| formula | symmetry | theory | lowest plasma frequency ω<sub>p</sub> [eV] |
|---|---|---|---|
| monoclinic Co<sub>14</sub>Cu<sub>17</sub>Fe<sub>21</sub>Sc<sub>9</sub> | Pc | ML-r2SCAN | 2.74 |
| tetragonal Ag<sub>5</sub>Cu<sub>15</sub>Ra<sub>8</sub>Zn<sub>8</sub> | I4/mmm | ML-r2SCAN | 2.17 |